Estimates, from a fitted model

ML-estimated volume resistivity [μΩ-cm]
Ga0.5Ge0.5, 36.7
Tm2Ni3Si5 [P4/mnc], 52
Na5Sr3N, 19.5
AlCr4C3, 96
Co3Ge, 33.9
SmSi2W2, 80
Hf17Ge31, 117
EuPbBi, 124
LaB2, 45.3
CeRh0.5Zr1.5P2, 137
Cu5Ba3N, 78
LaMo6S8, 361
As7Cu9Eu2Zn3 [P-6], 112
AgIr2O4 [Fd-3m], 181
Zr6O7Al16, 55